Surrogate-model predictions

crystal, theory, work per unit area to separate the interface into two free surfaces [J/m2]
SiO2 (101) (I-42d) deposited on LiNbO2 (0001) (P6_3/mmc), ML-r2SCAN+rVV10, 1.3